Estimated by a model fitted to DFT

Task: estimate the ML-estimated HSE06 result for one Na atom in place of a host Al atom next to one O atom in an interstitial position in α-Al2O3.
Answer: binding energy for Na_Al(+1) + O_i(+1) → Na_Al–O_i(+2) 1.32 eV

Q: What does estimated HSE06 give for scandium replacing an aluminum atom beside beryllium at an aluminum site in 2H-AlN (remark: shallow levels aren't counted)?
A: The CBM-referenced depth of ε(0/-1) is 4.56 eV.